amorphous Si–Al–O–N (33.7 at.% Si, 2.1 at.% Al, 51.3 at.% O and 12.8 at.% N) was studied in ML-r²SCAN with HSE06's shift (remark: a learned potential made the glass; this method failed a lab check), where its predicted optical band gap E<sub>g</sub> from the Tauc plot equals 5.90 eV.
Within ML-r²SCAN with HSE06's shift, amorphous Ta–P–Si–Ba–O (15.2 at.% Ta, 10.1 at.% P, 2.4 at.% Si, 2.1 at.% Ba and 70.2 at.% O) (remark: a learned potential made the glass; this method failed a lab check) is found to have a predicted optical band gap E<sub>g</sub> from the Tauc plot of 4.87 eV.
amorphous Si72Y21Al7 oxynitride with 29% N was studied in ML-r²SCAN with HSE06's shift (remark: a learned potential made the glass; this method failed a lab check), where its predicted optical band gap E<sub>g</sub> from the Tauc plot equals 5.11 eV.
amorphous Al–Si–La–O–N (22.1 at.% Al, 12.1 at.% Si, 6 at.% La, 46.6 at.% O and 13.2 at.% N) was studied in ML-r²SCAN with HSE06's shift (remark: a learned potential made the glass; this method failed a lab check), where its predicted optical band gap E<sub>g</sub> from the Tauc plot equals 5.24 eV.